ML estimates for possibly hypothetical materials.

Q: What does ML-r²SCAN give for CdAl4Sb4S (R3m)?
A: The isotope-pure κph at T = 300 K, averaged over directions (BTE, r2SCAN) is 13.2 W/m·K.

Task: estimate the ML-r2SCAN+rVV10 with HSE06 band edges result for rhombohedral ZnGeO3(0001) on top of tetragonal PbTiO3(100), fit 2.
Answer: valence-band offset (ZnGeO3 minus PbTiO3) -1.52 eV

Task: estimate the ML-r²SCAN result for the (10-11) face of Mn5N3 (manganese nitride) (#193).
Answer: surface formation energy 1.44 J m-2

Task: estimate the ML-r²SCAN result for a dilute Hf solute in Ru (P63/mmc).
Answer: ΔH_sol (elemental solute reference) -0.52 eV

Task: estimate the ML-r2SCAN+rVV10 result for the CuGe15Te16 (13-41) surface (#160).
Answer: surface formation energy 0.40 J m-2

Task: estimate the ML-r2SCAN+rVV10 result for Er(OH)Se (#166) (remark: 4f levels left out).
Answer: estimated VBM–CBM gap 2.44 eV

Task: estimate the ML-r²SCAN result for a Mo2S3/AlN(0001) Schottky junction.
Answer: interfacial energy γ 1.93 J m-2

Task: estimate the ML-r²SCAN result for the intermetallic MgZrNi2Bi2 (001) surface (#122).
Answer: surface formation energy 1.26 J m-2

Q: What does ML-r2SCAN+U give for Sr2CoSbO6 (C2/m) (remark: without LO-TO splitting)?
A: The ω_max(Γ) is 763 cm-1.

Q: What does ML-r²SCAN give for intermetallic Zr2Pt3Au3 (#155)?
A: The modulus of elasticity in shear is 56 GPa.

Q: What does ML-r2SCAN+D3 give for amorphous P25Ge14Te61 (remark: a learned potential made the glass)?
A: The formation energy per atom (ΔEf) is 0.09 eV atom⁻¹.

Task: estimate the ML model of the study of adsorption in HSE06 (starting from r2SCAN+U's structures) result for the intermetallic FeRh6Pd (212) surface (#123).
Answer: adsorption energy E_ads of NH3 calculated with the HSE06 hybrid functional -1.08 eV

Task: estimate the ML-HSE06 result for BaMgTe2O7 (#40).
Answer: estimated VBM–CBM gap 3.78 eV

Task: estimate the ML-r2SCAN with HSE06 band edges result for a Li-for-Be substitution in BeTe (beryllium telluride) (#186) (remark: further charges may be stable).
Answer: trap level Et − Ev (0/1−) 0.09 eV

Task: estimate the ML-HSE06 on a learned potential's paths result for H migration by the interstitial mechanism in C10H18N2O7 (Pc) (charge: 2, path: the easiest).
Answer: diffusion energy barrier 0.44 eV

Q: What does ML-r2SCAN+rVV10 with HSE06 band edges give for Fm-3m Cs2PtCl6(111) on F-43m BP(111)B?
A: The valence-band offset (Cs2PtCl6 minus BP) is -1.45 eV.